A Li dopant on a Mg site in MgScPO [R-3m] was studied in ML-r2SCAN with HSE06 band edges (remark: further charges may be stable), where its transition level ε(0/-1) measured from the VBM equals 0.00 eV.
A N dopant on a S site in K2SeS4 [C2/c] was studied in ML-hybrid DFT (HSE06) (remark: further charges may be stable), where its transition level ε(0/-1) measured from the VBM equals 1.48 eV.
Within ML-hybrid DFT (HSE06), a missing Cl atom in KZn2(AlO3)Cl2 [R32] (remark: further charges may be stable) is found to have a transition level ε(0/-1) measured from the VBM of 4.57 eV.
A missing Co atom in KZnCoS3 [Cm] was studied in ML-hybrid DFT (HSE06) (remark: further charges may be stable), where its transition level ε(0/-1) measured from the VBM equals 0.96 eV.
Within ML-r2SCAN with HSE06 band edges, a Si dopant on a P site in Ag3Sn2Ge3P6 [I-43m] (remark: further charges may be stable) is found to have a transition level ε(0/-1) measured from the VBM of 0.02 eV.
A Sc dopant on a Ge site in ordered Cd0.5Zn0.5GeP2 [I-4] was studied in ML-r2SCAN with HSE06 band edges (remark: further charges may be stable), where its transition level ε(0/-1) measured from the VBM equals 0.11 eV.
A Li dopant on a Mg site in ordered MgTe0.5Se0.5 [Cm] was studied in ML-DD-RSH-CAM (remark: further charges may be stable), where its transition level ε(0/-1) measured from the VBM equals 0.86 eV.
Within ML-DD-RSH-CAM, Se vacancy in BaHfSe3 [Pnma] (remark: further charges may be stable) is found to have a transition level ε(0/-1) measured from the VBM of 1.76 eV.
Within ML-r2SCAN with HSE06 band edges, a N dopant on an O site in SnO2 [Pnnm] (remark: further charges may be stable) is found to have a transition level ε(0/-1) measured from the VBM of 2.70 eV.
Within ML-hybrid DFT (HSE06), a Zr dopant on a La site in La2YGaO6 [P21/c] (remark: further charges may be stable) is found to have a transition level ε(0/-1) measured from the VBM of 5.18 eV.
Within ML-r2SCAN+rVV10 with HSE06 band edges, a missing K atom in K3GaAs2 [P-1] (remark: further charges may be stable) is found to have a transition level ε(0/-1) measured from the VBM of 0.30 eV.
A Sc dopant on a Ti site in TiO2 [C2/m] was studied in ML-hybrid DFT (HSE06) (remark: further charges may be stable), where its transition level ε(0/-1) measured from the VBM equals 0.90 eV.